monoclinic CdAl<sub>4</sub>As<sub>4</sub>S (Cm, monoclinic) by ML-r²SCAN+rVV10 -> rigidity modulus 37.0 GPa